Machine-learning estimates, not calculations

A single Ta atom replacing Al paired with O at a site normally held by La at nearest-neighbour distance in rhombohedral LaAlO3 was studied in ML-predicted HSE06 (remark: shallow levels aren't counted), where its (+4/+3) level measured from the valence band maximum equals 0.47 eV.
Ti at a site normally held by Cd as a nearest neighbour of Na on the Cd sublattice in zinc-blende CdTe was studied in ML-HSE06 (remark: shallow levels aren't counted), where its transition level above valence band (0/-1) equals 1.13 eV.
A single Na atom replacing Ge adjacent to an interstitial O atom in hexagonal GeO2 was studied in estimated HSE06 (remark: shallow levels aren't counted), where its location of ε(-2/-3) above the valence band edge equals 4.39 eV.
Within ML-predicted HSE06, N on O's site next to Sn on Hf's site in monoclinic HfO2 in P21/c (remark: shallow levels aren't counted) is found to have a +3/+2 level relative to the VBM of 1.4 eV.
Within surrogate HSE06, a nearest-neighbor pair of silicon replacing a cerium atom and substitutional scandium on the cerium sublattice in ceria (CeO2) (remark: shallow levels aren't counted) is found to have a 0/-1 charge-state transition energy above the VBM of 0.99 eV.
A Ni atom at an interstitial site beside Ba in place of one Zr atom in monoclinic ZrO2 was studied in estimated HSE06 (remark: shallow levels aren't counted), where its position of the +3/+2 level above the VBM equals 0.74 eV.
Within ML-predicted HSE06, an I_O substitution paired with a P_O substitution in wurtzite ZnO (remark: shallow levels aren't counted) is found to have a transition level for +3/+2 relative to the VBM of 0.12 eV.
Within surrogate HSE06, the Cl_O-Na_Ga pair in beta-Ga2O3 in C2/m (remark: shallow levels aren't counted) is found to have a +1/0 thermodynamic level (from VBM) of 0.95 eV.
Within surrogate HSE06, the S_Si-Ta_C pair in 4H-SiC (remark: shallow levels aren't counted) is found to have a position of the +3/+2 level above the VBM of 1.11 eV.
The nearest-neighbour pair of Ge substituting for Mg and a vacant O site in rock-salt MgO was studied in estimated HSE06 (remark: shallow levels aren't counted), where its ε(0/-2) referenced to the valence band edge equals 5.66 eV.
Within ML-estimated HSE06, Ag on W's site next to Re on W's site in 2H-WSe2 (remark: shallow levels aren't counted) is found to have a thermodynamic charge transition level (0/-1) from the valence band of 0.54 eV.
Within ML-estimated HSE06, P at an O site paired with Y replacing an In atom in bixbyite In2O3 in Ia-3 (remark: shallow levels aren't counted) is found to have a +3/+1 charge-state transition energy above the VBM of 1.78 eV.
A complex of Br on the O sublattice and an interstitial Na atom at nearest-neighbour separation in hexagonal La2O3 was studied in ML-HSE06 (remark: shallow levels aren't counted), where its +4/+2 ionization level above the VBM equals 0.41 eV.
Within ML-HSE06, interstitial C beside Br substituting for O in rutile TiO2 (remark: shallow levels aren't counted) is found to have a ε(+5/+3) above the valence band maximum of 2.19 eV.
Fe on Si's site next to Sb on Si's site in α-quartz SiO2 was studied in ML-predicted HSE06 (remark: shallow levels aren't counted), where its thermodynamic -1/-2 level above the valence band equals 5.66 eV.
C on Al's site next to P on O's site in alpha-Al2O3 was studied in ML-HSE06 (remark: shallow levels aren't counted), where its -4/-6 level, VBM-referenced equals 7.99 eV.
Within ML-HSE06, a complex of a Li_Hf substitution and titanium replacing a zirconium atom in HfZrO4 in Pc (an ordered alloy) (remark: shallow levels aren't counted) is found to have a location of ε(-1/-3) above the valence band edge of 1.6 eV.
Within estimated HSE06, the Fe_Al-S_N pair in w-AlN (remark: shallow levels aren't counted) is found to have a (0/-1) level measured from the valence band maximum of 5.57 eV.
Within ML-predicted HSE06, the Pt_Si-K_i complex in silicon (remark: shallow levels aren't counted) is found to have a transition level above valence band (+1/0) of 0.53 eV.
Within estimated HSE06, one Be atom in an interstitial position and one Co atom in an interstitial position side by side in zinc-blende InP (remark: shallow levels aren't counted) is found to have a transition level above valence band (+3/+1) of 0.84 eV.
An interstitial C atom adjacent to the La_B substitutional defect in hexagonal BN was studied in ML-HSE06 (remark: shallow levels aren't counted), where its thermodynamic charge transition level (+1/0) from the valence band equals 1.97 eV.
A nearest-neighbor pair of a missing gallium atom and iodine replacing an oxygen atom in InGaZnO4 in P2/m (an ordered alloy) was studied in ML-HSE06 (remark: shallow levels aren't counted), where its thermodynamic 0/-2 level above the valence band equals 2.14 eV.
Within ML-predicted HSE06, a Sc_Zn substitution next to a Te_S substitution in sphalerite (ZnS) (remark: shallow levels aren't counted) is found to have a (+1/0) level measured from the valence band maximum of 3.03 eV.
Within estimated HSE06, a C_i interstitial beside Ti replacing a C atom in diamond (remark: shallow levels aren't counted) is found to have a transition level for -1/-2 relative to the VBM of 4.74 eV.